* Ta-Ni-Rh-Pt compound TaNiRhPt in I-4m2, #119: ML-r2SCAN elastic constant (C11) 361 GPa
* magnesium cobalt lead carbide (MgCo2PbC) in P4/mmm, #123: ML-r2SCAN elastic constant (C11) 246 GPa